A fitted model's guesses.

Within ML-r2SCAN+rVV10, tetragonal Sc3InSe6 [I4cm] is found to have a predicted band gap of 0.67 eV.